Zn₃PSe₄ (space group I4̄2m) / ML-hybrid DFT (HSE06) / estimated bandgap energy: 0.09 eV